Throughout this document, values are a machine-learned model's estimates of what the named functional would produce, not calculations or measurements. Some random noise has been added.

For a S–Ru defect pair (Sᵢ–Ru(Ti)) in anatase (TiO₂), ML-predicted DFT-HSE06 gives the E_b for neutral defects (> 0 is attractive) as 1.6 eV.
For Be on B's site next to Bi on As's site in cubic BAs (F-43m), the ML-predicted DFT-HSE06 E_bind for neutral pair from neutral constituents (energy cost of separating the pair) is 0.8 eV.
The binding energy of the complex for neutral pair from neutral constituents (> 0 is attractive) obtained with ML-predicted DFT-HSE06 for the P–Pt complex (P_Ga–Ptᵢ) in CuAu-type InGaAs₂ (an ordered alloy) is about 1.6 eV.
System: P<sub>Si</sub>–Te<sub>C</sub> in 3C-silicon carbide; functional: ML-predicted DFT-HSE06; complex binding energy (energy cost of separating the pair) for neutral pair from neutral constituents: 1.13 eV.
The association energy (neutral defects, energy cost of separating the pair) for the W–Li complex (W_i–Li_i) in bixbyite In2O3, according to ML-predicted DFT-HSE06, is -0.16 eV.
Result for the Si_O–Cl_i pair in tetragonal tin monoxide, ML-predicted DFT-HSE06 level, complex binding energy for neutral defects (positive means attraction): 0.1 eV.
Next is the (Ta_i + Li_i) complex in beta-Ga2O3 (C2/m), where ML-predicted DFT-HSE06 puts the Eb (neutral defects, positive = bound) at -0.7 eV.
The ML-predicted DFT-HSE06 prediction for the binding energy of the complex (neutral defects, energy released on pairing) of Se on As's site next to interstitial vanadium in CuAu-I ordered InGaAs2 (P-4m2, an ordered alloy) is about 0.4 eV.
With exchange and correlation described by ML-predicted DFT-HSE06, the binding energy (positive if they attract) (between neutral defects) for a pair made of a P dopant on a Zn site and Pt in an interstitial position in B4 zinc oxide is 1.66 eV.
Note on interstitial Au next to Y incorporated on the Ga sublattice (Au_i–Y_Ga) in beta-Ga2O3 (C2/m, #12): E_bind for neutral pair from neutral constituents (> 0 is attractive) with ML-predicted DFT-HSE06 is about 0.02 eV.
Checked the ML-predicted DFT-HSE06 binding energy (positive if they attract) (between neutral defects) for the vacancy-Ti pair (V_Cd–Tiᵢ) in CdTe and got 3.8 eV.
For a system consisting of Be on Ga's site next to Ca on Ga's site in zinc-blende GaSb (F-43m), the ML-predicted DFT-HSE06 binding energy (positive if they attract) (between neutral defects) is 0.91 eV.
Note that the ML-predicted DFT-HSE06 binding energy (positive if they attract) (between neutral defects) for an indium substitutional on zinc next to the zinc self-interstitial (In_Zn–Zn_i) in cubic ZnSe is 0.24 eV.
Going by ML-predicted DFT-HSE06, the binding energy (positive if they attract) (between neutral defects) for a hydrogen-on-arsenic substitution adjacent to a silver-on-boron substitution in zinc-blende AsB should be about 2.78 eV.
In the case of F on O's site next to interstitial Mn in rhombohedral LaAlO3 (R-3c), the binding energy (positive if they attract) (between neutral defects) from ML-predicted DFT-HSE06 is 0.29 eV.
ML-predicted DFT-HSE06 predicts the binding energy (positive if they attract) (between neutral defects) for the H<sub>i</sub>-F<sub>As</sub> complex in cubic AsB to be 3.33 eV.
The ML-predicted DFT-HSE06 result for the binding energy (positive if they attract) (between neutral defects) of the Niᵢ-V_O complex in theta-Al₂O₃ is about 4.0 eV.
For reference, the ML-predicted DFT-HSE06 pairing energy (positive if bound) for neutral defects for a nitrogen substitutional on oxygen neighboring the iron interstitial in hafnon (hafnium silicate) is 4.8 eV.
